Surrogate-model predictions

Calculations on the body-centered cubic V(100)/orthorhombic CaTi2O4(001) interface with surrogate r²SCAN+rVV10 yield a separation work of 2.84 J/m2.
With surrogate r²SCAN+rVV10, we obtain for the Be(0001)/MoN(0001) interface (remark: this method has passed no lab check, and failed one on pairs that react) an ideal work of separation (W_sep) of 3.68 J/m2.
With surrogate r²SCAN+rVV10, we obtain for the face-centered cubic Th(111)/tetragonal Cu2HgSiTe4(103) interface (remark: this method failed a lab check: work of separation) a separation work of 2.36 J/m2.
Calculations on the cubic Cu3Au(100)/cubic YIr2(110) interface with surrogate r²SCAN+rVV10 yield a separation work of 3.58 J/m2.
With surrogate r²SCAN+rVV10, we obtain for the orthorhombic IrSi(101)/tetragonal Fe2B(211) interface a separation work of 4.25 J/m2.
With surrogate r²SCAN+rVV10, we obtain for the cubic LaNi2(110)/face-centered cubic Al(111) interface a separation work of 2.71 J/m2.
Calculations on P63/mmc Ru(0001) on I222 Ag2BaSnS4(100) with surrogate r²SCAN+rVV10 (remark: this method failed a lab check: work of separation) yield a separation work of 2.3 J/m2.
Calculations on the tetragonal Ta5Si3(110)/cubic PbSe(110) interface with surrogate r²SCAN+rVV10 (remark: this method failed a lab check: work of separation) yield a separation work of 2.36 J/m2.
With surrogate r²SCAN+rVV10, we obtain for the matlockite-type BaHCl(001)/monoclinic TiS3(001) interface a separation work of 0.3 J/m2.
Calculations on the cubic RuSi(100)/tetragonal Y2Ge2O7(001) interface with surrogate r²SCAN+rVV10 yield a separation work of 1.08 J/m2.
Calculations on the B2 TmTl(110)/hexagonal Mg(0001) interface with surrogate r²SCAN+rVV10 yield a separation work of 1.47 J/m2.
Calculations on the rhombohedral SrCN2(01-12)/trigonal BaMg2Sb2(10-11) interface with surrogate r²SCAN+rVV10 yield a separation work of 0.66 J/m2.
With surrogate r²SCAN+rVV10, we obtain for the face-centered cubic Al(111)/cubic Co2MnSi(111) interface a separation work of 4.07 J/m2.
With surrogate r²SCAN+rVV10, we obtain for P63/mmc Be(10-11) on P6/mmm NbB2(10-11) a separation work of 3.23 J/m2.
Calculations on the post-perovskite CaPtO3(110)/tetragonal ThOSe(001) interface with surrogate r²SCAN+rVV10 yield a separation work of 1.35 J/m2.
Calculations on the hexagonal Ho(0001)/cubic Cu3Au(100) interface with surrogate r²SCAN+rVV10 yield a separation work of 3.34 J/m2.